A fitted model's guesses for possibly hypothetical materials (not calculations):

amorphous Bi48Al32Ge10Zn10 oxide was studied in ML-r2SCAN+rVV10 (remark: a learned potential made the glass), where its formation energy per atom equals -1.98 eV/atom.
an a-Sr$_{0.6}$Si$_{0.4}$O$_{1.02}$N$_{0.25}$/GaN gate stack was studied in ML-r2SCAN with hybrid band edges (remark: a learned potential made the glass; this method failed a lab check), where its CBO (Sr$_{0.6}$Si$_{0.4}$O$_{1.02}$N$_{0.25}$ relative to GaN) equals 1.79 eV.